Cd(0001) on LaAlO3(11−20) (rhombohedral perovskite structure)
functional: ML-r2SCAN+rVV10
remark: this method failed a lab check
interfacial work of separation: 0.63 J/m2